Rough figures, taken from calculations and perturbed at random

{"formula": "zinc-blende GaP", "case": "one Zn atom in place of a host Ga atom immediately neighbouring a vacancy on the Ga sublattice", "xc": "approximate HSE06", "remark": "the host may rearrange around Zn_Ga–v_Ga(-2); Zn_Ga–v_Ga can rearrange into a lower defect; v_Ga can rearrange into a lower defect", "equilibrium binding energy at mid-gap [eV]": -0.16}